ML-r²SCAN gives Mg7ZrZn2GaCu4Si4 in R-3m a modulus of elasticity in tension of 134 GPa.

ML-r²SCAN predicts that Nb3V3Cd4S2 in Pca21 has a modulus of elasticity in tension of 143 GPa.

ML-r²SCAN predicts that HfTi23N12 in Pmm2 has a modulus of elasticity in tension of 280 GPa.

ML-r²SCAN predicts that K3AcF6 in P21/c has a modulus of elasticity in tension of 30.8 GPa.

ML-r²SCAN predicts that NaCa3GaO6 in R-3c has a modulus of elasticity in tension of 147 GPa.

ML-r²SCAN gives Y5Ru2Pt in I4/mcm a modulus of elasticity in tension of 47.2 GPa.

ML-r²SCAN gives Sr2Y6Sc4P3Se9 in I-4 a modulus of elasticity in tension of 111 GPa.

ML-r²SCAN predicts that Ni5As2 in P63cm has a modulus of elasticity in tension of 136 GPa.